ML-r2SCAN+D3 predicts that amorphous arsenic-antimony-tellurium-sulfur (21 at.% As, 14 at.% Sb, 48 at.% Te and 17 at.% S) (remark: a learned potential made the glass) has a formation energy per atom (ΔEf) of 0.02 eV per atom.
ML-HSE06 predicts that substitutional Mg on the Cu site (Mg_{Cu}) in AlCuSe2 (I-42d) (remark: further charges may be stable) has a trap level Et − Ev (+/0) of 2.25 eV.
ML-r2SCAN+U predicts that CoCrO4 (Pnma) has an average linear thermal expansivity at T = 300 K of 11.3 10⁻⁶/K.
ML-r2SCAN+rVV10 with HSE06 band edges predicts that Li on Cd's site in CdSnAsP (I212121) (in the growth that favours it most) (remark: further charges may be stable) has a defect formation energy E^f for a mid-gap Fermi level of 0.66 eV.
ML-r2SCAN+rVV10 gives amorphous Zn71W22Ta7 oxide (remark: a learned potential made the glass) a formation energy per atom (E_form) of -1.94 eV per atom.
ML-r2SCAN+rVV10 gives a Ni(001)/anti-CdI2-type Ta2C(01−11) stack (remark: this method failed a lab check) an interfacial cleavage energy of 4.52 J/m².
ML-GW (G₀W₀@r2SCAN) gives Pu2Si3BiTe9 (P6_3mc) an estimated VBM–CBM gap of 0.74 eV.
ML-HSE06+SOC predicts that Al0.625Ga0.375N/In0.125Al0.3125Ga0.5625N, (0001) orientation, at the in-plane lattice constant of GaN (remark: this method failed a lab check) has a conduction band step from the first layer to the second layer of -0.77 eV.
ML-r2SCAN predicts that Mn2LaGeN (Cmcm) (remark: without LO-TO splitting) has a maximum zone-center phonon frequency (no LO-TO splitting) of 569 cm⁻¹.
ML-r2SCAN gives UH2CP2O6 (C2/m) (remark: without LO-TO splitting) a maximum zone-center phonon frequency (no LO-TO splitting) of 3047 cm⁻¹.
ML-HSE06+SOC gives GaAs0.0625Sb0.9375/AlAs0.25Sb0.75, (001) orientation, at the in-plane lattice constant of GaSb (remark: this method failed a lab check) a valence band step from the second layer to the first layer of 0.53 eV.
ML-r2SCAN gives the (112) surface of Au5Pt4Bi (I4/mmm) a WF of 4.87 eV.